Machine-learning estimates, not calculations

| Formula | Theory | Interfacial work of separation [J m-2] |
|---|---|---|
| Pmmn TaNi3(100) on Pm-3m TmAu(111) | ML-r²SCAN+rVV10 | 3.3 |